The following values are all machine-learning estimates of the named functional's results, rather than calculations or measurements. Some random noise has been added.

Method: estimated HSE06; property: pairwise binding energy; structure: N on a host lattice site in the first coordination shell of substitutional Fe on the Ge site in Ge (Fd-3m) (remark: all defects neutral); value: 1.7 eV.
Property: trapping energy (energy released when the neutral cluster binds one more neutral interstitial); system: one Ni atom in an interstitial position added to the C4V complex in germanium; estimated HSE06 value: 1.5 eV.
Modelling Pd occupying one Si site and As on a host lattice site side by side in silicon (remark: all defects neutral) with estimated HSE06, one finds that the binding energy is 1.53 eV.
As for the first-neighbour pair formed by one Ta atom in an interstitial position and substitutional N on the Si site in SiGe (remark: all defects neutral), the pairwise binding energy with estimated HSE06 comes out at 3.05 eV.
In the case of the vacancy-centred C2Al2V cluster in germanium, the total binding energy (energy released on assembling the neutral cluster from isolated neutral defects) from estimated HSE06 is about 0.93 eV.
